# Neural-network predictions for known or invented materials (not calculations)

Sr2CaIr3Ga4 [P-4m2] was studied in ML-r²SCAN, where its interband ε2 (0.5 eV) equals 67.

Sn7Te8 [P4/mmm] was studied in ML-r²SCAN+rVV10, where its interband ε2 (0.5 eV) equals 32.7.

Within ML-r²SCAN, Y12MnNiAs10 [Immm] is found to have an interband ε2 (0.5 eV) of 21.7.

Within ML-r²SCAN+rVV10, La6Y2SiSnTe6 [Imm2] is found to have an interband ε2 (0.5 eV) of 16.1.

Sr4Li3Al2Cu9Pd9 [I4/mmm] was studied in ML-r²SCAN, where its interband ε2 (0.5 eV) equals 77.

Within ML-r²SCAN+rVV10, Ca2PtSbN [P4/mmm] is found to have an interband ε2 (0.5 eV) of 8.3.

Ba2Rh3PdSn4 [P-4m2] was studied in ML-r²SCAN, where its interband ε2 (0.5 eV) equals 80.

YHfCuIr2 [I-4m2] was studied in ML-r²SCAN, where its interband ε2 (0.5 eV) equals 55.

Within ML-r²SCAN, W3N5 [Pbca] is found to have an interband ε2 (0.5 eV) of 11.7.

CaCr3C [Pm-3m] was studied in ML-r²SCAN+rVV10, where its interband ε2 (0.5 eV) equals 19.7.

Ca2Au2Zn [Immm] was studied in ML-r²SCAN, where its interband ε2 (0.5 eV) equals 63.

Ta4Mn8Co3Mo [P2/m] was studied in ML-r²SCAN, where its interband ε2 (0.5 eV) equals 55.

Within ML-r²SCAN, VNi3Rh [P21/m] is found to have an interband ε2 (0.5 eV) of 113.

CoPt2Zn [P4/mmm] was studied in ML-r²SCAN, where its interband ε2 (0.5 eV) equals 36.7.

Within ML-r²SCAN+rVV10, Ca2GeZn4 [I4/mmm] is found to have an interband ε2 (0.5 eV) of 35.3.

Lu4BC2 [Cmcm] was studied in ML-r²SCAN, where its interband ε2 (0.5 eV) equals 25.1.

Within ML-r²SCAN, Sc6Se2S [C2] is found to have an interband ε2 (0.5 eV) of 49.

Within ML-r²SCAN, Sr2Mg4AlZnIn8 [P-1] is found to have an interband ε2 (0.5 eV) of 117.

Within ML-r²SCAN, Ca2PdCuGa4 [Amm2] is found to have an interband ε2 (0.5 eV) of 58.

LaCu4Zn4 [I4/m] was studied in ML-r²SCAN, where its interband ε2 (0.5 eV) equals 98.

Ca5In7GaC [P3m1] was studied in ML-r²SCAN, where its interband ε2 (0.5 eV) equals 40.4.

Within ML-r²SCAN, Dy4Ga16FeRh [P2/m] is found to have an interband ε2 (0.5 eV) of 80.

CrFe5SiNi8W [P4/nmm] was studied in ML-r²SCAN, where its interband ε2 (0.5 eV) equals 74.

CaCu2Ga2 [P4/nmm] was studied in ML-r²SCAN, where its interband ε2 (0.5 eV) equals 75.